Provenance: each value below was estimated by a machine-learned model emulating the named method, and none was calculated or measured. Some random noise has been added.

We consider the complex formed when the gold interstitial joins a monovacancy with four Al substituted in its first shell in elemental silicon (Si) (remark: all defects neutral), for which the ML-estimated HSE interstitial trapping energy is 3.7 eV.
Within the ML-estimated HSE approximation, the total binding energy (energy released on assembling the neutral cluster from isolated neutral defects) for the dopant-decorated vacancy BMg3V in diamond cubic Si takes the value 4.9 eV.
The ML-estimated HSE data give the binding energy (neutral defects, energy released on pairing) for the tin-tungsten pair (Sn_{Ge}–W_{Ge}) in zinc blende SiGe (alloy in an ordered configuration) as 0.3 eV.
In the ML-estimated HSE description of an interstitial carbon atom bound to a vacancy with four Te on neighbouring lattice sites in α-Ge, the interstitial detachment energy (cost of moving the added interstitial far from the cluster, all species neutral) is 0.8 eV.
For a system consisting of the complex formed by Sc in an interstitial position and O in an interstitial position (Sc<sub>i</sub>–O<sub>i</sub>) in zinc-blende Si<sub>0.5</sub>Ge<sub>0.5</sub> (#216, atomically ordered alloy), the ML-estimated HSE binding energy (positive if they attract) (between neutral defects) is about 1.4 eV.
The ML-estimated HSE result for the Eb (neutral defects, positive means attraction) of the Ge vacancy adjacent to Sc at an interstitial site (V(Ge)–Sc(i)) in zinc-blende Si0.5Ge0.5 (chemically ordered alloy) is 2.9 eV.
We consider interstitial Pd next to interstitial Ta in diamond cubic Si (Fd-3m), for which the ML-estimated HSE association energy for neutral defects (energy released on pairing) is about 0.9 eV.
Applied to the Br–Zr complex (Br(Ge)–Zr(i)) in α-germanium, ML-estimated HSE gives the binding energy of the complex for neutral defects (energy released on pairing) as 2.5 eV.
Note that the ML-estimated HSE binding energy Eb for neutral pair from neutral constituents (energy released on pairing) for the Ni_i–Nb_Ge pair in zinc blende Si0.5Ge0.5 (alloy with ordered site occupancy) is about 2.1 eV.
The interstitial binding energy (relative to the existing neutral cluster and a distant neutral interstitial, positive if bound) that ML-estimated HSE assigns to an extra silver atom between lattice sites bound to a vacant site bordered by one Zn in substitutional positions in diamond-cubic germanium (Fd$\bar{3}$m, #227) is 3.6 eV.
ML-estimated HSE pairing energy (isolated defects minus complex) for neutral defects for the (Zn_i–B_i) defect complex in silicon-I: about 1.99 eV.
Based on ML-estimated HSE, the pairing energy for neutral pair from neutral constituents (energy released on pairing) for the O$_{\mathrm{Si}}$–Co$_{\mathrm{i}}$ center in zincblende SiGe (an ordered alloy) is estimated at 1.60 eV.
At the ML-estimated HSE level, the incremental interstitial binding energy for the complex formed when oxygen at an interstitial site joins a vacancy whose nearest neighbours include three Se in Si (remark: all defects neutral) is 0.9 eV.
As for a vacancy whose nearest neighbours include one Zn and two B in diamond cubic Si (Fd-3m), the full dissociation energy (cost of separating the cluster into a vacancy and individual dopants, all neutral) with ML-estimated HSE comes out at 3.1 eV.
For a system consisting of Si-site Mg complexed with Ge-site In in zincblende Si₀.₅Ge₀.₅ (an ordered alloy), the ML-estimated HSE Eb (neutral pair from neutral constituents, positive if bound) is about 0.5 eV.
Checked the ML-estimated HSE pairing energy (energy released on pairing) for neutral defects for Ge on Si's site next to Zr on Si's site in diamond cubic Si (Fd-3m) and got 0.0 eV.
